All values below are estimates from a machine-learned model of what the named method would give, not calculations or measurements. Some random noise has been added.

For a system consisting of the PtGe (MnP type)/Si(111) interface with Zn occupying one Si site (remark: an idealized interface), the ML-estimated r2SCAN interfacial dopant segregation energy is -1.7 eV.
We report the ML-estimated HSE06 neutral binding energy (referenced to the two isolated neutral defects, positive if pairing is favoured) for the first-neighbour pair formed by the C-on-Si substitution and Br occupying one Si site in SiGe as 0.55 eV.
The short answer is that the ML-estimated r2SCAN segregation energy (minimum dopant energy over interface sites minus its energy within the semiconductor) for one Ga atom in place of a host Si atom where NbS meets Si(001) (remark: an idealized interface) is -1.5 eV.
For the nearest-neighbour pair of a single Se atom replacing Si and the F_Si substitutional defect in silicon (remark: all defects neutral), the pairwise binding energy expected from ML-estimated HSE06 is about 2.3 eV.
Within the ML-estimated HSE06 approximation, the defect-pair binding energy for one C atom in place of a host Si atom and Zr at a site normally held by Si in adjacent positions in the SiGe (F-43m) lattice (remark: all defects neutral) takes the value 0.55 eV.
For a cluster of one Se and three Al substituted next to a vacancy in Ge, the overall cluster binding energy (all species neutral, positive when more stable than the fully separated parts) expected from ML-estimated HSE06 is about 3.7 eV.
Note on a pair of adjacent defects in 3C-SiC comprising Ge substituting for Si and the Sb-on-C substitution (remark: all defects neutral): pairwise binding energy with ML-estimated HSE06 is about 0.3 eV.
Here the pair binding strength (energy by which the neutral pair lies below its separate neutral constituents) for an interstitial Zr atom immediately neighbouring Nb at an interstitial site in ZrSiO4 is given by ML-estimated HSE06 as 0.36 eV.
With ML-estimated HSE06, the neutral binding energy (referenced to the two isolated neutral defects, positive if pairing is favoured) for one Cr atom in place of a host Si atom and As at a site normally held by Si side by side in SiGe, ordered as zinc blende (the real alloy is random) is 1.5 eV.
We report the ML-estimated HSE06 defect-pair binding energy for an interstitial Ta atom and one vanadium atom in an interstitial position in adjacent positions in the Si (Fd-3m) lattice (remark: all defects neutral) as 0.94 eV.
Turning to an interstitial Cr atom located at the Ge(111)/PdSi (MnP type) boundary (remark: an idealized interface), the ML-estimated r2SCAN bulk-to-interface transfer energy (dopant energy at the best interface site minus that in the semiconductor) amounts to about -2.26 eV.
When a complex of an interstitial Zr atom and Co at an interstitial site at nearest-neighbour separation in In2O3 (Ia-3) is treated with ML-estimated HSE06, the defect binding energy (pair and separate parts all uncharged, positive means bound) is about -0.1 eV.
ML-estimated HSE06 | SiGe with H at an interstitial site sitting right next to Li at a site normally held by Si | complex binding energy (sum of the two neutral formation energies minus that of the neutral pair) | about 2.6 eV
